Surrogate-model predictions for known or invented materials:

ML-DFT-LDA run on orthorhombic NbSc in #62 finished: bulk modulus B = 106 GPa
ML-r2SCAN+rVV10 with HSE06 band edges run on Ag (111) contact to Cu2ZnGeSe4 (001) (remark: this method failed a lab check) finished: φ_Bn = 0.1 eV
ML-HSE run on tetragonal Li2TeO4 in #91 finished: E_f = -1.6 eV atom⁻¹
ML-r²SCAN run on FeCo2Si on c-BN(110) finished: areal energy density of the interface = 4.7 J/m2
ML-HSE run on tetragonal SrMnSbF in #129, (102) facet, from the bulk band edges finished: IP = 3.9 eV
ML-r²SCAN run on cubic Er2GaSi2 in #216 finished: resistivity ρ at 300 K = 36 μΩ-cm
ML-r2SCAN+rVV10 on a learned potential's paths run on orthorhombic Bi2SeTe2 in #71, Bi_i migration, ion charge: 3, path: the easiest finished: barrier height for migration = 0.7 eV
ML-r²SCAN run on monoclinic ZnScGaO4 in #10, (100) facet finished: IP = 6.6 eV
ML-r²SCAN run on tetragonal Zn2CuGa2 in #127 finished: Drude plasma frequency = 7.6 eV
ML-r²SCAN run on rhombohedral C15H11BrO3S in #146 finished: static dielectric constant = 3.8
ML-r2SCAN+rVV10 run on triclinic Mg9BeHg2Te16S8 in #2 finished: bulk modulus B = 30 GPa
ML-r²SCAN run on body-centered cubic Mo, dilute Pt solute finished: solution energy relative to the elemental solute = 0.3 eV